Estimates, from a fitted model

# ML-estimated phononic thermal conductivity [W m⁻¹ K⁻¹]; ML-estimated Debye characteristic temperature [K]; ML-estimated coefficient of thermal conductivity [W/(m K)]
Pr2SnTe5 = 0.96 194 0.96
AgHf5Sb3 = 3.18 255 8.5
Cu3InNa3S6 = 1.29 270 1.01
Cs4HgSb2 = 0.340 100 0.53
LiSrP = 3.39 384 3.54
HfAgBS4 = 1.17 228 1.19
trigonal Be2EuSb2 (P-3m1) = 6.7 268 6.6
Sr2SiBi2P2Se10 = 0.407 181 0.462
BaKP = 1.23 205 1.22
Co0.25Hf0.85Ni0.75Sn = 5.1 340 5.0
Cu2Al2BaAs2P2 = 3.87 332 2.37
HgCu2SiTe4 = 1.13 194 1.45
hexagonal VAl2 (P6_222) = 14.0 608 10.8
cubic Ce0.637La0.273Fe4Sb11.97 (Im-3) = 1.39 303 1.84
BaSb2Si2 = 3.07 250 3.06
Al4Se3 = 3.04 316 2.00